Surrogate-model predictions

Crystal  Functional  Remark  Ideal work of separation [J m-2]
Pd₂Ge(10-10) deposited on LaVO₄(010)  ML-estimated r2SCAN+rVV10  this method failed a lab check: work of separation  0.7
Li(110) deposited on TaRuSb(100)  ML-estimated r2SCAN+rVV10  this method failed a lab check: work of separation  1.9
Ba(110) on top of TiB(210) (FeB structure)  ML-estimated r2SCAN+rVV10  this method has passed no lab check, and failed one on pairs that react  1.8
TiGa₃(112) deposited on PbBrF(001)  ML-estimated r2SCAN+rVV10  this method failed a lab check: work of separation  0.3
Ni₃Se₂(01-12) deposited on NbP(101)  ML-estimated r2SCAN+rVV10  -  2.7
NdHg(100) deposited on ThN(110)  ML-estimated r2SCAN+rVV10  -  2.5
Ca₂Si(001) deposited on ThS₂(011)  ML-estimated r2SCAN+rVV10  -  1.4
BaS(100) deposited on cubic ZnS(110)  ML-estimated r2SCAN+rVV10  -  0.4